La5GeTe4 [I4/m] was studied in ML-r²SCAN+rVV10, where its predicted band-gap energy equals 0.00 eV. LiAc4Hg2BiS10 [I-4] was studied in ML-TASK, where its predicted band-gap energy equals 2.49 eV. Nb2GaC [P6_3/mmc] was studied in ML-r2SCAN, where its predicted band-gap energy equals 0.00 eV. Within ML-r²SCAN+rVV10, C2H4NaO6As [P2/c] is found to have a predicted band-gap energy of 5.20 eV. Within ML-r²SCAN+rVV10, Hf35Bi2Zn11O72 [Pm] is found to have a predicted band-gap energy of 0.53 eV. ScGaS3 [Cmc21] was studied in ML-r2SCAN, where its predicted band-gap energy equals 2.12 eV. C7H8N2O4S [P-1] was studied in ML-r²SCAN+rVV10, where its predicted band-gap energy equals 2.66 eV. AgGa5Se8 [I41/acd] was studied in ML-r²SCAN+rVV10, where its predicted band-gap energy equals 0.88 eV. Within ML-r2SCAN, SrCoAl4 [Pmma] is found to have a predicted band-gap energy of 0.00 eV. Within ML-r2SCAN, Mg6NiAg4Pd [P4/nmm] is found to have a predicted band-gap energy of 0.00 eV. Within ML-r²SCANh, Na2CaNd2Pt2O9 [C2] (remark: 4f levels left out) is found to have a predicted band-gap energy of 3.29 eV. MgMn2(EuO4)2 [R-3] was studied in ML-r²SCAN+U, where its predicted band-gap energy equals 0.11 eV. MgRhPd2 [Cmcm] was studied in ML-r2SCAN, where its predicted band-gap energy equals 0.00 eV. PbHf24Si7O64 [P-42m] was studied in ML-r2SCAN, where its predicted band-gap energy equals 3.51 eV. Within ML-r2SCAN, Sc3V6FeCoNi6 [P4/mmm] is found to have a predicted band-gap energy of 0.00 eV. Rb3Li2InS8 [Fd-3m] was studied in ML-r2SCAN, where its predicted band-gap energy equals 1.81 eV. Mg3Ga3IrRh [Cmmm] was studied in ML-r2SCAN, where its predicted band-gap energy equals 0.00 eV. Within ML-r²SCAN+rVV10, CrGeS3 [P2_1/m] is found to have a predicted band-gap energy of 0.22 eV. Within ML-r²SCAN+rVV10, Li2Ca3Mg3Ge3Te6Se4 [P-1] is found to have a predicted band-gap energy of 1.39 eV. Within ML-r2SCAN, Ba3Cu12P5 [P-62m] is found to have a predicted band-gap energy of 0.00 eV. Within ML-r²SCAN+rVV10, Ag(O2)2F [C2/m] is found to have a predicted band-gap energy of 0.79 eV. Within ML-r²SCAN+rVV10, SiSeO [Ima2] is found to have a predicted band-gap energy of 3.42 eV. Ca3GaN3 [P21/c] was studied in ML-r2SCAN, where its predicted band-gap energy equals 2.63 eV. Within ML-r2SCAN, MgPd5Au2 [I4/mmm] is found to have a predicted band-gap energy of 0.00 eV. ZrRu3B2 [P6/mmm] was studied in ML-r2SCAN, where its predicted band-gap energy equals 0.00 eV. Sc3Al4Co6AsO15 [C2/c] was studied in ML-r2SCAN, where its predicted band-gap energy equals 0.78 eV. Within ML-r2SCAN, Sc6Co2Pt [P4/mmm] is found to have a predicted band-gap energy of 0.00 eV. RhCu14Zn [Amm2] was studied in ML-r2SCAN, where its predicted band-gap energy equals 0.00 eV. KNaPtSiTe4 [I4/mcm] was studied in ML-r2SCAN, where its predicted band-gap energy equals 0.99 eV. Within ML-r2SCAN, BaLa2Rh2 [P4/mbm] is found to have a predicted band-gap energy of 0.00 eV. Within ML-r2SCAN, CaAg2F6 [C2/c] is found to have a predicted band-gap energy of 1.14 eV. ZrTiW8 [P4mm] was studied in ML-r2SCAN, where its predicted band-gap energy equals 0.00 eV.